Estimated by a model fitted to DFT

R-3m TlBiS2(10-14) deposited on Fm-3m GeTe(110)
functional: estimated r2SCAN+rVV10
work of separation (WoS): 0.49 J m-2

I4/mmm K2MgH4(001) deposited on Fm-3m PbSe(100)
functional: estimated r2SCAN+rVV10
work of separation (WoS): 0.29 J m-2

R-3m PdCoO2(01-12) deposited on P42/nmc ZrO2(101)
functional: estimated r2SCAN+rVV10
remark: this method failed a lab check: work of separation
work of separation (WoS): 1.84 J m-2

Fm-3m TaC(100) deposited on I4/mcm V5Si3(100)
functional: estimated r2SCAN+rVV10
work of separation (WoS): 3.26 J m-2

Fd-3m HfMo2(100) on P63/mmc Ti3SiC2(0001)
functional: estimated r2SCAN+rVV10
work of separation (WoS): 5.13 J m-2

Pm-3m YbHg(100) deposited on P63/mmc Ti2GaC(0001)
functional: estimated r2SCAN+rVV10
work of separation (WoS): 3.05 J m-2

P6/mmm SrPd5(10-10) deposited on P63/mmc Ti3SiC2(0001)
functional: estimated r2SCAN+rVV10
work of separation (WoS): 5.12 J m-2

Pnnm Ti2Se(100) on Im-3m Na(110)
functional: estimated r2SCAN+rVV10
work of separation (WoS): 1.05 J m-2

Cmcm SrSn(001) deposited on Pmn21 AgCu2PS4(010)
functional: estimated r2SCAN+rVV10
remark: this method failed a lab check: work of separation
work of separation (WoS): 0.85 J m-2

Fm-3m Pd(100) deposited on P6/mmm HfB2(0001)
functional: estimated r2SCAN+rVV10
work of separation (WoS): 6.15 J m-2

Fd-3m ZrW2(110) on I-42m V3S(100)
functional: estimated r2SCAN+rVV10
work of separation (WoS): 4.75 J m-2

Cmc21 Ag2GeS3(010) deposited on R-3 YI3(0001)
functional: estimated r2SCAN+rVV10
work of separation (WoS): 0.23 J m-2

Cmcm LaRh(010) deposited on Cmc21 SrBi2Ta2O9(100)
functional: estimated r2SCAN+rVV10
remark: this method failed a lab check: work of separation
work of separation (WoS): 2.22 J m-2

P63/mmc Co(10-10) deposited on R-3 ScCl3(0001)
functional: estimated r2SCAN+rVV10
remark: this method failed a lab check: work of separation
work of separation (WoS): 0.45 J m-2

Cmc21 MoP2(010) deposited on Fm-3m LaSe(100)
functional: estimated r2SCAN+rVV10
work of separation (WoS): 1.7 J m-2

Pmmn Cu3Ge(001) deposited on P63/mmc Hf(10-10)
functional: estimated r2SCAN+rVV10
work of separation (WoS): 3.56 J m-2

Cmcm YGe(010) deposited on Fm-3m LaSe(100)
functional: estimated r2SCAN+rVV10
work of separation (WoS): 1.15 J m-2

Pm-3m Sc3InN(110) deposited on P4/mbm Nb3B2(100)
functional: estimated r2SCAN+rVV10
work of separation (WoS): 3.42 J m-2

Pm-3m PrHg(111) on Pa-3 MgSe2(100)
functional: estimated r2SCAN+rVV10
remark: this method failed a lab check: work of separation
work of separation (WoS): 2.77 J m-2

P3121 BiPO4(10-10) deposited on R-3c AlF3(10-14)
functional: estimated r2SCAN+rVV10
work of separation (WoS): 1.1 J m-2

P-3m1 Er2O2Se(01-11) deposited on Pmc21 AlGaN2(100) [wurtzite (11-20)]
functional: estimated r2SCAN+rVV10
work of separation (WoS): 1.5 J m-2

I4/mmm Y2BiO2(101) deposited on Cmce LaOS(110)
functional: estimated r2SCAN+rVV10
remark: this method failed a lab check: work of separation
work of separation (WoS): 1.97 J m-2

Fm-3m LaH2(110) on P42/mnm IrO2(100)
functional: estimated r2SCAN+rVV10
work of separation (WoS): 3.7 J m-2

Pm-3m NbIr3(100) deposited on Pm-3m ErMg(110)
functional: estimated r2SCAN+rVV10
work of separation (WoS): 4.55 J m-2